K3TaO(AsO4)2 (space group Pnma) was studied in ML-r2SCANh, where its electronic permittivity equals 2.70.

monolayer ZrS3 on Td-MoTe2 was studied in ML-r2SCAN+rVV10 with HSE06 band edges (remark: this method failed a lab check), where its electron barrier equals 0.25 eV.

Within ML-r²SCAN, amorphous Si55Zr24P21 oxide (remark: a learned potential made the glass) is found to have a static dielectric constant of 6.14.

Within ML-r²SCAN, the (102) surface of InNi6Ge2Pd3 (space group P4/mmm) is found to have an adsorption energy of F by r2SCAN of -0.67 eV.

Ca2MnF6 (space group Cc) was studied in ML-r2SCAN+U, where its formation energy equals -3.76 eV/atom.

molybdenum disulfide (0001) (P63/mmc) contacted by YZn(110) (Pm-3m) was studied in ML-r2SCAN+rVV10 with HSE06 band edges (remark: this method failed a lab check), where its electron barrier equals 0.49 eV.

amorphous Sr56Hf23Zn21 oxide was studied in ML-r2SCAN+rVV10 (remark: a learned potential made the glass), where its formation energy equals -3.01 eV/atom.

The (1-10) face of C13H7ClN2O2 (space group P-1) was studied in ML-r2SCAN+rVV10, where its surface energy equals 0.14 J/m2.